ML estimates for materials that may not exist (not first-principles results).

Calculations on the hexagonal FeNb4S8 (20-21) surface (space group P63/mmc, #194) with ML-RPBE yield a H adsorption energy (RPBE) of -0.3 eV.

With ML-r²SCAN, we obtain for the (0001) surface of Rh2Sn5 (space group P321) a ΔE_H* (r2SCAN) of -0.1 eV.

Calculations on the (101) surface of AgAl5S8 (space group P-4) with an ML model of the study of adsorption in HSE06+D4 (starting from r2SCAN+rVV10's structures) yield a ΔE_ads of S (HSE06-D4) of 0.1 eV.

With ML-r²SCAN, we obtain for the monoclinic B3PdTi2 (001) surface (space group P2/m, #10) a ΔE_F* (r2SCAN) of -0.4 eV.

With ML-r²SCAN, we obtain for the (110) surface of LaHg3Sn2 (space group Immm) a ΔE_H* (r2SCAN) of 0.0 eV.

Calculations on the orthorhombic CrNiRh (010) surface (space group Imm2, #44) with ML-RPBE yield a H adsorption energy (RPBE) of -0.6 eV.

Calculations on the orthorhombic PdSrZr (130) surface (space group Cmcm, #63) with an ML model of the study of adsorption in HSE06+D4 (starting from r2SCAN's structures) yield a ΔE_ads(CH3) at the HSE06-D4 level of -0.1 eV.

With ML-BEEF-vdW, on RPBE's structures, we obtain for the orthorhombic OsRh2W (001) surface (space group Cmcm, #63) an E_ads(O) from BEEF-vdW of -0.9 eV.

With an ML model of the study of adsorption in HSE06+D4 (starting from r2SCAN's structures), we obtain for the (11-21) surface of BiGaTeO6 (space group P321) a ΔE_ads of F (HSE06-D4) of 0.8 eV.

Calculations on the monoclinic Cl6GeSe2 (011) surface (space group P21/c, #14) with ML-RPBE yield an O adsorption energy (RPBE) of 2.4 eV.

Calculations on the (010) surface of Y3AlO6 (space group Cmc21) with an ML model of the study of adsorption in HSE06 (starting from r2SCAN's structures) yield an OH adsorption energy (HSE06) of 0.3 eV.

Calculations on the tetragonal Rh2WZn (112) surface (space group I4/mmm, #139) with ML-RPBE yield a DFT-RPBE CO adsorption energy of -1.6 eV.